Estimates from a network trained on simulations for materials that may not exist:

Q: What does ML-DD-r2SCANH give for Ti2BeZnO6 (P21/m, monoclinic)?
A: The estimated band gap Eg is 4.95 eV.

Q: What does ML-DFT-HSE06 give for Pb2GeO6 (C2/c, monoclinic)?
A: The estimated band gap Eg is 1.11 eV.

Q: What does ML-DFT-HSE06 give for double perovskite MgSm2TiO6 (remark: 4f levels left out)?
A: The estimated band gap Eg is 5.02 eV.

Q: What does ML-DFT-HSE06 give for Al3Cr36FeO40 (P21)?
A: The estimated band gap Eg is 1.55 eV.

Q: What does ML-HSE06+D3 give for FeSeF7 (R3c, rhombohedral)?
A: The estimated band gap Eg is 4.87 eV.

Q: What does ML-DFT-HSE06 give for CuNi3Bi2O8 (P4212, tetragonal)?
A: The estimated band gap Eg is 0.27 eV.

Task: estimate the ML-DFT-HSE06 result for MnHfO4 (Imma, orthorhombic).
Answer: estimated band gap Eg 2.81 eV

Task: estimate the ML-DFT-HSE06 result for Ba2CdTeO6 (P21/c, monoclinic).
Answer: estimated band gap Eg 3.12 eV

Task: estimate the ML-DFT-HSE06 result for Cd2TiGeO6 (Fm-3m, cubic).
Answer: estimated band gap Eg 3.92 eV

Task: estimate the ML-DFT-HSE06 result for BeZnNi18As4 (P-62m, hexagonal).
Answer: estimated band gap Eg 0.00 eV

Task: estimate the ML-DFT-HSE06 result for MgCd2As2 (Ibca, orthorhombic).
Answer: estimated band gap Eg 0.73 eV

Q: What does ML-DFT-HSE06 give for BaHg(O2)2 (P21/c, monoclinic)?
A: The estimated band gap Eg is 2.58 eV.